Approximate values from a learned model for possibly hypothetical materials.

crystal & space group & case & functional & ΔE$_{f}$ [eV] \\
\hline
Zn$_{3}$La$_{4}$O$_{6}$F$_{6}$ & I$\bar{4}$3m & neutral F vacancy (V$_{\mathrm{F}}$), μ_F at the F-rich limit & ML-r2SCAN+U & 6.10 \\
BaAsN & C2/c & neutral N vacancy (V$_{\mathrm{N}}$), μ_N at the N-rich limit & ML-r²SCAN & 1.47 \\
triclinic Ba4Zn2PdPtO10 & P-1 & neutral O vacancy, O-rich limit & ML-r2SCAN+U & 2.00 \\
BeBiP & Pbcm & neutral Be vacancy (V$_{\mathrm{Be}}$), μ_Be at the Be-rich limit & ML-r²SCAN & 1.28 \\
Zr$_{10}$Sn$_{7}$ & P$\bar{3}$1m & neutral Zr vacancy (V$_{\mathrm{Zr}}$), μ_Zr at the Zr-rich limit & ML-r²SCAN & 1.70 \\
Ra$_{3}$B$_{6}$O$_{11}$F$_{2}$ & P2$_{1}$ & neutral F vacancy (V$_{\mathrm{F}}$), μ_F at the F-rich limit & ML-r²SCAN & 6.61 \\
Ag2S3 & Fdd2 & neutral S vacancy, S-rich & ML-r²SCAN & 0.39 \\
ScRuIn$_{5}$ & P4/mmm & neutral Ru vacancy (V$_{\mathrm{Ru}}$), μ_Ru at the Ru-rich limit & ML-r²SCAN & 0.86 \\